K0.5Na0.5TaO3/AgSbO3 on PbTiO3(001) | an ML model of a dielectric-dependent hybrid with spin–orbit coupling (remark: this method failed a lab check) | electron barrier from the first layer into the second -2.25 eV
orthorhombic Na$_{2}$BiWO$_{4}$(PO$_{4}$) [Ibca, No. 73], (001) surface plane | ML-r2SCAN | surface energy 0.46 J/m²
orthorhombic Nb$_{3}$CP(130) surface [Cmcm, No. 63] | ML-r2SCAN | adsorption energy of H by r2SCAN -1.00 eV
Si$_{0.38}$Ti$_{0.36}$Zr$_{0.26}$O$_{2}$ glass | ML-r2SCAN with HSE06's shift (remark: a learned potential made the glass; this method failed a lab check) | estimated Tauc gap 4.45 eV
monoclinic BCO$_{4}$(100) surface [P2$_{1}$/c, No. 14] | ML-r2SCAN+rVV10 | ionization potential 8.51 eV
triclinic MnP$_{4}$ [P$\bar{1}$, No. 2], N$_{\mathrm{P}}$, at the allowed chemical potentials that minimize its formation energy | ML-r2SCAN with HSE06 band edges (remark: further charges may be stable) | formation energy with Fermi level in mid gap 2.24 eV
1L-MoSe$_{2}$/VS$_{2}$ | ML-r2SCAN+rVV10 | unrelaxed work of separation 0.35 J/m²
tetragonal Pt$_{2}$GeO$_{6}$ [P4$_{2}$/mnm, No. 136] | ML-r2SCAN | formation energy -1.01 eV per atom
ReB$_{2}$/3C-SiC(001) Schottky junction | ML-r2SCAN with HSE06 band edges (remark: this method failed a lab check) | electron barrier 0.35 eV
amorphous Zn70W19In11 oxide | ML-r2SCAN+rVV10 (remark: a learned potential made the glass) | density 6.21 g/cm³
amorphous Co46B39Y15 | ML-r2SCAN (remark: a learned potential made the glass) | density 6.59 g/cm³
Ge$_{0.08}$Te$_{0.55}$Se$_{0.37}$ glass | ML-r2SCAN with HSE06's shift (remark: a learned potential made the glass; this method failed a lab check) | estimated Tauc gap 0.73 eV
orthorhombic MoLaGe$_{2}$ [Pnma, No. 62] | ML-r2SCAN | plasma frequency 2.14 eV
rhombohedral TiBe$_{3}$Ga$_{8}$Co$_{6}$ [R$\bar{3}$m, No. 166] | ML-r2SCAN | formation energy -0.18 eV per atom
monoclinic Mg$_{6}$InGa$_{2}$Si$_{12}$As$_{19}$ [P2$_{1}$/c, No. 14], Ni$_{\mathrm{Mg}}$ | ML-HSE06 (remark: further charges may be stable) | transition level above valence band (0/-1) 0.65 eV
amorphous Mg$_{0.9}$Er$_{0.1}$O$_{1.71}$Sn$_{0.19}$/GaN gate stack | ML-r2SCAN with hybrid band edges (remark: a learned potential made the glass; this method failed a lab check; 4f levels left out) | electron barrier 0.25 eV